Surrogate-model predictions

Sc₃InN(110) (Pm3̄m) deposited on BiFeO₃(112̄0) (R3c) by ML-estimated r2SCAN+rVV10 (remark: this method failed a lab check: work of separation) -> work of separation W_sep 3.43 J/m2
Bi(0001) on Al-terminated 211 MAX-structured Ti₂AlN(0001) by ML-estimated r2SCAN+rVV10 (remark: this method has passed no lab check, and failed one on pairs that react) -> work of separation W_sep 0.73 J/m2
CdBr₂(0001) (P6₃mc) deposited on YCuS₂(001) (Pnma) by ML-estimated r2SCAN+rVV10 -> work of separation W_sep 0.22 J/m2
P4/mmm FePt(001) on R32 Ni3Se2(10-11) by ML-estimated r2SCAN+rVV10 -> work of separation W_sep 2.74 J/m2